Surrogate-model predictions

Compound  Method  Remark  Work of separation per unit area [J m⁻²]
rhodium trifluoride (01-12) covered by Pd3S(001)  ML-predicted r2SCAN+rVV10  this method failed a lab check: work of separation  1.41
sodium nitrate (0001) covered by lanthanum hexaboride (111)  ML-predicted r2SCAN+rVV10  this method failed a lab check: work of separation  0.49
tetragonal lead titanate (100) covered by Sr3P4(110)  ML-predicted r2SCAN+rVV10  -  1.23
rhenium(0001) covered by palladium(100)  ML-predicted r2SCAN+rVV10  -  4.81